C15H10F2O2 (P-1) / ML-r2SCAN + spin-orbit coupling / CB spin splitting 0.0 meV